Surrogate-model predictions

At the surrogate hybrid DFT (HSE06) level, P on Zr's site next to Sr on Hf's site in HfZrO4 [Pc] (an ordered alloy) shows a binding energy E_b ((P_Zr-Sr_Hf)′′′ formed from P_Zr′ + Sr_Hf′′, isolated defects minus complex) of 0.28 eV. At the ML-estimated DFT (r2SCAN) level, Te-vacancy-assisted migration of Te-site F in ZnTe [F-43m] (zinc-blende, q=+2) shows a migration barrier of 1.62 eV. At the estimated hybrid DFT (HSE06) level, the (As_O–F_O) defect complex in alpha-Al2O3 [R-3c] (remark: shallow levels aren't counted) shows a (-2/0) transition level above the valence band of 7.52 eV. According to estimated hybrid DFT (HSE06), the (Ag_Si–Mg_Si) defect complex in low quartz (SiO2) (remark: shallow levels aren't counted) has a (-3/-2) triple acceptor level above the valence band of 4.61 eV. At the estimated hybrid DFT (HSE06) level, the (Cd_Mg–Na_Mg) defect complex in MgO [Fm-3m] shows a binding energy E_b ((Cd_Mg-Na_Mg)^{•} formed from Cd_Mg^{•} + Na_Mg^{×}, isolated defects minus complex) of 0.55 eV. According to ML-estimated hybrid DFT (HSE06), the (Sb_C–Sn_C) defect complex in diamond (C) (remark: shallow levels aren't counted) has a (-1/+1) transition level above the valence band of 5.13 eV. According to estimated hybrid DFT (HSE06), the (Fe_Cd–K_i) defect complex in zinc-blende CdTe has a binding energy E_b ((Fe_Cd-K_i)^{•} formed from Fe_Cd^{×} + K_i^{•}, isolated defects minus complex) of 0.14 eV. According to estimated hybrid DFT (HSE06), the (Ga_Y–Zn_Y) defect complex in C-type Y2O3 (remark: shallow levels aren't counted) has a (0/+1) donor level above the valence band of 1.05 eV. According to surrogate hybrid DFT (HSE06), W on Zr's site next to interstitial N in monoclinic ZrO2 [P21/c] has a binding energy E_b ((W_Zr-N_i)^{••••} formed from W_Zr^{••} + N_i^{••}, isolated defects minus complex) of -0.53 eV. According to surrogate hybrid DFT (HSE06), the (Sb_Ga–Ti_Ga) defect complex in monoclinic Ga2O3 has a binding energy E_b ((Sb_Ga-Ti_Ga)^{×} formed from Sb_Ga^{×} + Ti_Ga^{×}, isolated defects minus complex) of 0.02 eV. According to ML-estimated hybrid DFT (HSE06), Ru migration by the interstitial mechanism in InP [F-43m] (zinc-blende, charge +2) has a migration barrier of 1.39 eV. According to ML-hybrid DFT (HSE06), the (La_Hf–Be_i) defect complex in monoclinic HfO2 has a binding energy E_b ((La_Hf-Be_i)^{•} formed from La_Hf′ + Be_i^{••}, isolated defects minus complex) of 0.7 eV. At the surrogate hybrid DFT (HSE06) level, the (Ni_La–H_i) defect complex in hexagonal La2O3 [P-3m1] (remark: shallow levels aren't counted) shows a (0/+1) donor level above the valence band of 1 eV. At the estimated hybrid DFT (HSE06) level, the (C_Be–Ni_i) defect complex in wurtzite BeO [P63mc] (remark: shallow levels aren't counted) shows a (-3/-2) triple acceptor level below the conduction band of 1.4 eV. At the ML-estimated hybrid DFT (HSE06) level, Br interstitial migration in LaAlO3 [R-3c] (rhombohedral, q=+1) shows a migration barrier of 1.55 eV. According to estimated hybrid DFT (HSE06), Mo interstitial migration in In2O3 [Ia-3] (bixbyite, q=+6) has a migration barrier of 1.71 eV. According to ML-hybrid DFT (HSE06), the (Se_Si–Cu_i) defect complex in c-Si has a binding energy E_b ((Se_Si-Cu_i)^{•} formed from Se_Si^{×} + Cu_i^{•}, isolated defects minus complex) of 0.64 eV. According to estimated hybrid DFT (HSE06), As interstitial migration in HfSiO4 [I41/amd] (zircon-type, q=+1) has a migration barrier of 0.53 eV. At the ML-predicted hybrid DFT (HSE06) level, the (Al_Ce–Y_Ce) defect complex in ceria (CeO2) (remark: shallow levels aren't counted) shows a (-2/0) transition level above the valence band of 1.19 eV. According to ML-predicted hybrid DFT (HSE06), the (Cd_Ga–Na_Ga) defect complex in wurtzite GaN has a binding energy E_b (Fermi energy at the conduction band edge, isolated defects minus complex) of -0.98 eV. According to estimated DFT (r2SCAN), Ti interstitial migration in AlN [P63mc] (wurtzite, q=+3) has a migration barrier of 2.08 eV. At the surrogate hybrid DFT (HSE06) level, the (Li_B–V_B) defect complex in BN [F-43m] (remark: shallow levels aren't counted) shows a (-4/-3) transition level above the valence band of 3.76 eV. At the ML-estimated hybrid DFT (HSE06) level, Zn on Ti's site next to interstitial C in rutile TiO2 [P42/mnm] shows a binding energy E_b ((Zn_Ti-C_i)′ formed from Zn_Ti′′ + C_i^{•}, isolated defects minus complex) of 0.61 eV. According to ML-estimated hybrid DFT (HSE06), the (Ga_O–Na_Cu) defect complex in Cu2O [Pn-3m] has a binding energy E_b (Fermi energy at the conduction band edge, isolated defects minus complex) of -0.14 eV. At the estimated hybrid DFT (HSE06) level, the (Ge_Ga–In_Ga) defect complex in zinc-blende GaAs shows a binding energy E_b (neutral defects, isolated defects minus complex) of 0 eV. At the ML-estimated hybrid DFT (HSE06) level, the (As_Al–Zr_Al) defect complex in zinc-blende AlAs (remark: shallow levels aren't counted) shows a (+2/+3) triple donor level below the conduction band of 1.78 eV. At the ML-predicted hybrid DFT (HSE06) level, the (Re_Ga–Sr_Zn) defect complex in InGaZnO4 [P2/m] (ordered mixed crystal) (remark: shallow levels aren't counted) shows a (+1/+2) double donor level above the valence band of 2.28 eV. At the ML-DFT (r2SCAN) level, Co interstitial migration in GeO2 [P42/mnm] (rutile, q=+3) shows a migration barrier of 2.13 eV. At the ML-hybrid DFT (HSE06) level, the (Ga_W–C_i) defect complex in 2H-WS2 [P63/mmc] shows a binding energy E_b ((Ga_W-C_i)^{•} formed from Ga_W′ + C_i^{••}, isolated defects minus complex) of 2.11 eV. At the ML-estimated hybrid DFT (HSE06) level, B on Si's site next to interstitial Ni in 4H-SiC [P63mc] shows a binding energy E_b ((B_Si-Ni_i)^{×} formed from B_Si′ + Ni_i^{•}, isolated defects minus complex) of 1.54 eV. At the estimated DFT (r2SCAN) level, Mo interstitial migration in ZnO [P63mc] (wurtzite, q=+1) shows a migration barrier of 1.07 eV. According to ML-hybrid DFT (HSE06), the (B_Sn–Fe_i) defect complex in rutile SnO2 (remark: shallow levels aren't counted) has a (+1/+2) double donor level above the valence band of 1.07 eV.